Crystal; Space group; Method; Result
GdP5; P21/m; ML-r²SCAN; electronic permittivity by r2SCAN 11
Cr3Ga5TeO15; P212121; ML-r²SCAN; electronic permittivity 4.8
Y2WO6; C2/c; ML-HSE06; electronic permittivity 4.1
CsK2O8P2Tm; P-3m1, #164; ML-HSE06; electronic permittivity 2.6
Al4B2Mg12Te21; I4mm, #107; ML-HSE06; electronic permittivity 5.4
AgBaNaSe4Sn; P-1, #2; ML-r2SCAN and r2SCAN+rVV10; electronic permittivity 6.0
Sr6CaZr(GaO3)6; R-3; ML-r²SCAN; electronic permittivity 3.3
Al2KNO2; Amm2, #38; ML-r²SCAN; electronic permittivity by r2SCAN 3.0
CuAl2SbSe2; I-4m2; ML-r²SCAN; electronic permittivity by r2SCAN 8
Ba2CdTeAsCl7; P21/c; ML-HSE06, on the structure from r2SCAN+rVV10; electronic permittivity in HSE06 4.0
Li4CoPdO6; C2; ML-HSE06; electronic permittivity 5.6
As12O41RuSm9V3; P2/c, #13; ML-r²SCAN; electronic permittivity by r2SCAN 4.2
kotoite-type B2Mn3O6; -; ML-HSE06; electronic permittivity 3.3
In8Sn3Te17; P4, #75; ML-r²SCAN; electronic permittivity by r2SCAN 10
In7KS14Tl6; P-1, #2; ML-r²SCAN; electronic permittivity by r2SCAN 7.7
As2GaLiO7; C2, #5; ML-HSE06; electronic permittivity 3.1